Rough figures, taken from calculations and perturbed at random

monoclinic ZrO2 in P21/c, Ca on Zr's site next to Nb on Zr's site by approximate HSE => transition level above valence band (-1/-2) 4.35 eV
GaN, (Sn_Ga–H_i) defect complex by approximate HSE => binding energy (positive if they attract) (between neutral defects) 1.74 eV
monoclinic HfO2, (La_Hf–La_Hf) defect complex by approximate HSE (remark: the host may rearrange around La_Hf–La_Hf(+1); a lower state of La_Hf–La_Hf(+1) may be missing; the host may rearrange around La_Hf(+2)) => binding energy (positive if they attract) (Fermi level at the host's own trapped hole's level) 0.28 eV
alpha-Al2O3 in R-3c, Mg on Al's site next to Mg on Al's site by approximate HSE => binding energy (positive if they attract) (Mg_Al(0) + Mg_Al(0) → Mg_Al–Mg_Al(0)) 0.49 eV
diamond cubic Si in Fd-3m, Ga on Si's site next to interstitial Fe by approximate HSE (remark: at or just beyond a band edge in HSE06) => transition level above valence band (0/-1) 1.38 eV